Values estimated by a neural network for possibly hypothetical materials

[ML-r²SCAN+rVV10] SnO₂(110) [P4₂/mnm] on a Lu₂SiO₅(10-1) [C2/c] substrate (remark: this method failed a lab check): work of separation W_sep = 1.5 J m⁻²